About these data: all values are estimated by a machine-learned model of the named method and are neither calculated nor measured. Some random noise has been added.

The ML-predicted r2SCAN number for the interfacial segregation energy (energy at the preferred interface site, taking the semiconductor interior as zero) of an extra F atom between lattice sites at the interface that SiGe(001) forms with Ti3Rh5 (remark: an idealized interface) is -1.3 eV.
Estimated relaxed work of separation for Cu(111)/Ti-ended Mn5Si3-type Ti5Si3(10-11) with 4.9e14 atoms/cm² of B between film and substrate (remark: not checked against measurements) (ML-predicted r2SCAN): 3.0 J/m².
Question: For CuZn(110) on ζ-Fe2N-type Mo2C(111) with 8.2 atoms of N per square nanometre between them (remark: this method has passed no lab check, and failed one on pairs that react), what is the relaxed work of separation in ML-predicted r2SCAN+rVV10? Answer: about 1.9 J/m².
[ML-predicted r2SCAN] The best-site segregation energy for Ag at an interstitial site at the boundary between SiGe(001) and a film of V3Si (remark: an idealized interface) is -1.51 eV.
According to ML-predicted HSE06, the neutral-state binding energy for an extra O atom on the monolayer as a nearest neighbour of a single Se vacancy in monolayer WSe2 equals about 3.77 eV.
The neutral-pair binding energy that ML-predicted HSE06 assigns to the O vacancy next to one In atom in place of a host Sr atom in tetragonal SrTiO3 is 0.5 eV.
With exchange and correlation described by ML-predicted HSE06, the defect binding energy (pair and separate parts all uncharged, positive means bound) for a complex of the F_i defect and the Hf_Ge substitutional defect at nearest-neighbour separation in SiGe, ordered as zinc blende (the real alloy is random) is 1.57 eV.
Going by ML-predicted r2SCAN, the interfacial segregation energy (energy at the preferred interface site, taking the semiconductor interior as zero) for the N-on-Si substitution at the interface of Si(001) with an overlayer of YRh2 (remark: an idealized interface) should be about -2.5 eV.
ML-predicted HSE06 pair binding energy for the first-neighbour pair formed by interstitial Au and the N_i defect in silicon (remark: all defects neutral): 1.7 eV.
In ML-predicted HSE06, the incremental binding energy (separate cluster and interstitial minus the combined complex, all neutral) associated with the vanadium interstitial bound to a vacancy decorated with four As on adjacent substitutional sites in Ge is about 2.5 eV.
ML-predicted HSE06 predicts the complex binding energy (sum of the two neutral formation energies minus that of the neutral pair) for the 1NN complex of a single Se vacancy with Mn on the Mo sublattice in monolayer MoSe2 to be about 2.14 eV.
For reference, the ML-predicted r2SCAN segregation energy (energy change on moving the dopant from inside the semiconductor to its most stable interface site) for one Fe atom in an interstitial position at the plane of contact between Sc5Sn3 and Si(001) (remark: an idealized interface) is -2.0 eV.
Note on the interface between Fe(110) and Ni2Si(210) (Co2Si structure) containing 1.1e15 atoms/cm² of F (remark: this method has passed no lab check, and failed one on pairs that react): impurity-modified work of separation with ML-predicted r2SCAN+rVV10 is 0.9 J/m2.
